Formula  Functional  Remark  Predicted Tauc optical gap [eV]
glassy Pb₀.₄Al₀.₃₆Zn₀.₂₄O₁.₁₈  ML-r2SCAN with HSE06's shift  a learned potential made the glass; this method failed a lab check  3.12